Estimated by a model fitted to DFT

| crystal | case | method | remark | trap depth Ec − Et (+2/+3) [eV] |
|---|---|---|---|---|
| monoclinic hafnium oxide | vacancy–iron complex (V_{Hf}–Feᵢ) | estimated HSE | shallow levels aren't counted | 5.18 |